# Approximate values from a learned model for materials that may not exist

## CeAl3N4 [P321]
ML-r2SCAN meta-GGA results
electronic permittivity: 6.14

## Ca2ZnTe3 [Pnma]
ML-r2SCAN meta-GGA results
electronic permittivity by r2SCAN: 7.06

## Y4AlGa4N9 [Aea2]
ML-r²SCANh results
electronic permittivity: 5.85

## Rb4Fe2S5 [P-1]
ML-r2SCAN meta-GGA results
electronic permittivity by r2SCAN: 4.23

## GdCuO3 [R-3c]
ML-HSE06 hybrid DFT results
electronic permittivity: 9.5

## BaCaTe2 [P2/m]
ML-r2SCAN meta-GGA results
electronic permittivity: 5.60

## RbLaSiS4 [P2_1]
ML-HSE06 hybrid DFT results
electronic permittivity: 4.15

## ordered Cd0.25Zn0.75Se [P-43m]
ML-PBEsol+U results
electronic permittivity: 6.88